{"formula": "Zn3WO6", "sg": "P63/mcm", "case": "at 300 K", "xc": "ML-r²SCAN", "coherences' conductivity κ_C as a percentage of total lattice thermal conductivity": 25.0}
{"formula": "SbPO2S2", "sg": "P-1", "case": "at 300 K", "xc": "ML-r2SCAN+rVV10", "lattice thermal conductivity along the c axis [W/mK]": 0.99}